Predictions of a model fitted to DFT for real and hypothetical materials:

Task: estimate the ML-r2SCAN result for Gd$_{2}$Pu$_{2}$O$_{7}$ [#227].
Answer: largest atomic moment 6.4 μB